These calculated values have been blurred a little, so none is exact.

If you need the electron barrier from the lower sheet into the upper for monolayer TeO2 stacked on monolayer WSe2, approximate r²SCAN+rVV10 with HSE06 band edges gives about 0.80 eV.
The approximate DFT-r2SCAN data give the lowest energy found relative to the nearest pair (charge 0, 3.86 Å apart) for Ge on Al's site next to N on O's site in alpha-Al2O3 (R-3c) as 1.06 eV.
Modelling a nearest-neighbor As_Ge–As_Ge pair in rutile germanium(IV) oxide (P42/mnm) with approximate DFT-HSE06, one finds that the transition level below conduction band (+2/0) is about 0.00 eV.
For a nearest-neighbor H_i–Ti_Ga pair in monoclinic gallium sesquioxide, approximate DFT-HSE06 gives the transition level above valence band (+2/+1) as 3.3 eV.
As for the Ge/Si(001) heterostructure with an interfacial Ge or Si atom replaced by Zn (1.69×10¹⁴ cm⁻²), the energy relative to the main interface site (in place of Si, in the interior of Si) with approximate DFT-r2SCAN comes out at 0.83 eV.
When GaSe on MgPSe3 (remark: this method failed a lab check: barrier for holes) is treated with approximate r²SCAN+rVV10 with HSE06 band edges, the hole barrier from the lower sheet into the upper is -0.35 eV.
Modelling diffusion of F-site Cl via F vacancies in fluorite-type calcium difluoride (1+ charge state) with approximate DFT-HSE06, one finds that the top of the highest hop in which the guest moves is about 0.65 eV.
Method: approximate DFT-HSE06; property: metastable transition level below conduction band (0/-1); structure: a nearest-neighbor H_i–V_Sr pair in tetragonal strontium titanium trioxide (remark: sensitive to the host's soft mode; the perfect host can distort, which the reference lacks); value: 2.86 eV.
Modelling a nearest-neighbor Sc_Zr–Ca_Zr pair in monoclinic zirconium(IV) oxide (P21/c) with approximate DFT-HSE06, one finds that the metastable transition level below conduction band (-2/-3) is about 3.8 eV.
For Mg_i diffusion in zinc-blende indium monophosphide (2+ charge state), the migration barrier (in all three dimensions) expected from approximate DFT-r2SCAN is 1.00 eV.
Q: What is the approximate DFT-HSE06 binding energy (positive if they attract) (Au_Si(-1) + Sb_Si(+1) + e⁻ → Au_Si–Sb_Si(-1)) for a nearest-neighbor Sb_Si–Au_Si pair in elemental silicon-I? A: about 0.6 eV.
Here the unrelaxed work of separation for ZrO2 covered by largely disordered AlY, with 2 interfacial O atoms per nm² (remark: a learned potential made the glass) is given by approximate DFT-r2SCAN as 3.7 J/m².
Approximate DFT-HSE06 predicts the transition level below conduction band (0/-2) for a nearest-neighbor P_Si–La_Zr pair in zircon-type ZrSiO4 to be about 0.81 eV.
For S migration by the vacancy mechanism in InGaAs2 (P-4m2, ordered zinc-blende, on As's site, paired with a vacancy of As, charge +2) (remark: The search reached its limit of time before it had tried every likely hop, so a lower path is likelier than usual; The guest and the vacancy have formal charges of one sign, so they may repel, and be kept together only by the definition), approximate DFT-r2SCAN gives the top of the highest hop in which the guest moves as 1.5 eV.
